Approximate values from a learned model for known or invented materials (not first-principles results):

V2C (P-3m1)
functional: ML-r2SCAN meta-GGA
elastic modulus c33: 446 GPa

orthorhombic HfMg4Ti3Cr8 (Immm, #71)
functional: ML-r2SCAN meta-GGA
elastic modulus c33: 136 GPa

LiFeO2(TeO3) (P212121)
functional: ML-r2SCAN meta-GGA
elastic modulus c33: 145 GPa

CaLaIr2In4 (Amm2)
functional: ML-r2SCAN meta-GGA
elastic modulus c33: 114 GPa

La2TiP3 (C2/m)
functional: ML-r2SCAN meta-GGA
elastic modulus c33: 145 GPa

rhombohedral LaMoF6 (R-3, #148)
functional: ML-r2SCAN+U
elastic modulus c33: 35 GPa

Lu2Fe3Al (R-3m)
functional: ML-r2SCAN meta-GGA
elastic modulus c33: 188 GPa

tetragonal Ba2AgIn3Ge4 (P-4m2, #115)
functional: ML-r2SCAN meta-GGA
elastic modulus c33: 87 GPa

orthorhombic CaYPdCo (Amm2, #38)
functional: ML-r2SCAN meta-GGA
elastic modulus c33: 86 GPa

Co2NiPt (P4/mmm)
functional: ML-r2SCAN meta-GGA
elastic modulus c33: 305 GPa

Zr5Cu4In (P4/mmm)
functional: ML-r2SCAN meta-GGA
elastic modulus c33: 152 GPa

orthorhombic Ti3Ga2Al3 (Immm, #71)
functional: ML-r2SCAN meta-GGA
elastic modulus c33: 201 GPa

CaY2SnO6 (R-3)
functional: ML-r2SCAN meta-GGA
elastic modulus c33: 126 GPa

AlTlFeAuCl6 (P-3)
functional: ML-r2SCAN+U
elastic modulus c33: 28 GPa

orthorhombic MgCuRu (Pnma, #62)
functional: ML-r2SCAN meta-GGA
elastic modulus c33: 202 GPa

Sc5Pd6In (Immm)
functional: ML-r2SCAN meta-GGA
elastic modulus c33: 177 GPa

orthorhombic YScZn (Pnma, #62)
functional: ML-r2SCAN meta-GGA
elastic modulus c33: 104 GPa

tetragonal ZrSc6Nb2 (I4/mmm, #139)
functional: ML-r2SCAN meta-GGA
elastic modulus c33: 94 GPa

rhombohedral La2TaAl6Si4 (R-3m, #166)
functional: ML-r2SCAN meta-GGA
elastic modulus c33: 167 GPa

rhombohedral Fe3Ga7O13Cl (R3c, #161)
functional: ML-r2SCAN+U
elastic modulus c33: 273 GPa

hexagonal Sr9Al9Zn8Ni8 (P6_3/mmc, #194)
functional: ML-r2SCAN meta-GGA
elastic modulus c33: 106 GPa

hexagonal BaSrYZn3Cu3 (P6_3/mmc, #194)
functional: ML-r2SCAN meta-GGA
elastic modulus c33: 49 GPa

ZrAgZnSn (Pmmm)
functional: ML-r2SCAN meta-GGA
elastic modulus c33: 166 GPa

Ca4SPTe2 (P2/m)
functional: ML-r2SCAN+rVV10
elastic modulus c33: 80 GPa

TiNi2Fe3 (P21/c)
functional: ML-r2SCAN meta-GGA
elastic modulus c33: 286 GPa

Sr(CrO)2(PO4)2 (Fdd2)
functional: ML-r2SCAN+U and HSE06
elastic modulus c33: 218 GPa

tetragonal La2MgNi3Zr4 (P-4m2, #115)
functional: ML-r2SCAN meta-GGA
elastic modulus c33: 114 GPa

Ca3ZnBi4O10 (Pca21)
functional: ML-r2SCAN meta-GGA
elastic modulus c33: 114 GPa

hexagonal Mn3AlO8 (P6_3mc, #186)
functional: ML-r2SCAN+U
elastic modulus c33: 255 GPa

monoclinic Y6MnS2 (Pc, #7)
functional: ML-r2SCAN+rVV10
elastic modulus c33: 96 GPa

orthorhombic BaSn2Bi (Cmcm, #63)
functional: ML-r2SCAN+rVV10
elastic modulus c33: 62 GPa

orthorhombic Gd4SnS3 (Cmmm, #65)
functional: ML-r2SCAN meta-GGA
elastic modulus c33: 131 GPa